Surrogate-model predictions

formula & symmetry & system & functional & result \\
\hline
InGaZnO4 & P2/m & La-on-In substitution and one Ta atom in place of a host In atom side by side, an ordered alloy & ML-predicted HSE06 & binding energy (Fermi level at mid-gap) 0.19 eV \\
monoclinic ZrO2 & - & F at an interstitial site and one Co atom in an interstitial position side by side & estimated HSE06 & neutral binding energy 3.17 eV \\
antiferrodistortive SrTiO3 & - & complex of substitutional Fe on the Sr site and Hf on the Ti sublattice at nearest-neighbour separation & ML-HSE06 & energy gain upon Fe_Sr(+1) + Hf_Ti(0) + h⁺ → Fe_Sr–Hf_Ti(+2) 0.14 eV \\
α-Al2O3 & R-3c & nearest-neighbour pair of one Fe atom in place of a host Al atom and Be at a site normally held by Al & ML-predicted HSE06 & binding energy (positive if they attract) (Fermi level at the conduction band's bottom) -0.73 eV \\
β-Ga2O3 & - & complex of B at a Ga site and an extra, interstitial H atom & ML-HSE06 & association energy for B_Ga(0) + H_i(+1) → B_Ga–H_i(+1) 0.57 eV \\
diamond cubic Si & Fd-3m & 1NN complex of one Cl atom in an interstitial position with an interstitial F atom & surrogate HSE06 & E_B (neutral) 1.94 eV \\
wurtzite GaN & - & germanium in place of one gallium atom paired with a Sb_Ga substitution & ML-estimated HSE06 & neutral binding energy -0.43 eV \\
bixbyite Sc2O3 & - & first-neighbour pair formed by Zr substituting for Sc and the Ti-on-Sc substitution & ML-predicted HSE06 & binding energy (positive if they attract) (Ti_Sc(-1) + Zr_Sc(+1) → Ti_Sc–Zr_Sc(0)) 0.44 eV \\
wurtzite AlN & P63mc & Sr-on-Al substitution next to substitutional Nb on the Al site & ML-predicted HSE06 & binding energy of the neutral pair 3.44 eV \\
3C-SiC & - & Cu on the Si site paired with a S_C substitution & estimated HSE06 & binding energy of the 0 complex 2.84 eV \\
hafnon (HfSiO4) & - & N on the O sublattice paired with In at a site normally held by Si at nearest-neighbour distance & ML-estimated HSE06 & binding energy (positive if they attract) (Fermi level at mid-gap) -0.7 eV \\
cubic Y2O3 & Ia-3 & Al on Y's site next to interstitial vanadium (V, which isn't a vacancy) & ML-estimated DFT-HSE06 & binding energy (positive if they attract) (between neutral defects) 0.95 eV \\
zinc-blende InP & F-43m & Re on In's site next to a vacancy of In & ML-predicted HSE06 & pair binding energy (Re_In(+1) + v_In(-3) → Re_In–v_In(-2)) 1.03 eV \\
MgO & Fm-3m & Ti on Mg's site next to interstitial vanadium (V, which isn't a vacancy) & surrogate HSE06 hybrid DFT & complex binding energy ((Ti$_{\mathrm{Mg}}$–vanadium$_{\mathrm{i}}$)$^{+1}$ formed from Ti$_{\mathrm{Mg}}^{0}$ + vanadium$_{\mathrm{i}}^{+1}$, isolated defects minus complex) 0.9 eV \\
quartz-type GeO2 & - & lithium on the germanium site paired with a manganese atom at an interstitial site & ML-HSE06 & binding energy when E_F lies at the conduction band's bottom 2.43 eV \\
diamond-cubic Ge & Fd-3m & C at a Ge site paired with Se replacing a Ge atom & ML-estimated HSE06 & binding energy (positive if they attract) (C_Ge(0) + Se_Ge(+2) + e⁻ → C_Ge–Se_Ge(+1)) 0.19 eV \\